crystal	symmetry	case	theory	result
Hf4Pd3	P6/mmm, No. 191	-	ML-r2SCAN meta-GGA	shear modulus μ 58 GPa
CuGa3Ni5Ti2Y2	P-31m, No. 162	-	ML-r2SCAN meta-GGA	plasma frequency ω_p 3.06 eV
MgZnIn4S8	Cmcm	temperature: 300	ML-r2SCAN meta-GGA	mean κ_lat at 300 K with no phonon–isotope scattering (r2SCAN phonon BTE) 3.7 W/(m K)
Ag5Fe	Cmmm, No. 65	-	ML-r2SCAN meta-GGA	plasma frequency ω_p 5.67 eV